Throughout this document, values are a machine-learned model's estimates of what the named functional would produce, not calculations or measurements. Some random noise has been added.

[surrogate r2SCAN] The relaxed separation energy per unit area for the Ir(111)/BaO-terminated BaSnO₃(001) stack with S at an areal density of 9.8 nm^-2 between the layers (remark: not checked against measurements) is about 0.09 J/m2.
Question: For Nb(110)/corundum-structured Al₂O₃(112̄0) with a sheet density of 8.4e14 O atoms per cm² between film and substrate (remark: not checked against measurements), what is the work of separation (relaxed separated slabs minus the joined interface, per unit area, with the impurity on its preferred side) in surrogate r2SCAN? Answer: about 1.87 J/m2.
The surrogate r2SCAN prediction for the work of separation of In(101) on Al-terminated LiAlO₂(101) with S impurities at 6.0e14 cm⁻² where the two meet (remark: not checked against measurements) is about 1.1 J/m2.
Estimated work of separation (relaxed separated slabs minus the joined interface, per unit area, with the impurity on its preferred side) for the Ag(111)-on-C-terminated WC(0001) interface carrying N at 5.9 atoms per nm² (remark: this method has passed no lab check, and failed one on pairs that react) (surrogate r2SCAN+rVV10): 1.3 J/m2.
With surrogate r2SCAN+rVV10, the interfacial work of separation (both surfaces relaxed, impurity retained by the one that binds it more strongly) for the Ga(010)/NaF(001) stack with C at a coverage of 3/4 ML between the layers (remark: this method failed a lab check: a work of adhesion's change between two substrates) is 0.3 J/m2.
